Task: estimate the ML-DFT-PBEsol result for Co₇B₆ [I4/mmm, no. 139].
Answer: elastic modulus (E) 361 GPa

Task: estimate the ML-DFT-r2SCAN result for RuSc₅ [P2₁/m, no. 11].
Answer: net magnetization 0.05 T